Output of a DFT surrogate for possibly hypothetical materials

ML-r2SCAN+rVV10 gives BaIn₂Te₄ (P4/nbm, #125) an E_coh (SOC) of 3.23 eV per atom.